Machine-learning estimates, not calculations

At the estimated DFT (r2SCAN) level, Fe diffusing interstitially in θ-Al2O3 (charge state 0) shows a migration barrier of 0.19 eV.
According to surrogate hybrid DFT (HSE06), Ca on the Si site next to S on the O site in sinoite (N2OSi2) (remark: shallow levels aren't counted) has an E_c − ε(+/2+) of 5.46 eV.
According to ML-estimated hybrid DFT (HSE06), P on the O site next to Y on the Ga site in β-Ga2O3 (remark: shallow levels aren't counted) has an E_c − ε(+/3+) of 2.26 eV.
According to ML-predicted hybrid DFT (HSE06), Li on the Ti site next to Mn on the Ti site in rutile O2Ti in #136 has a pair binding energy (positive if bound) for Li_Ti⁻ + Mn_Ti²⁺ -> (Li_Ti-Mn_Ti)⁺ of 0.35 eV.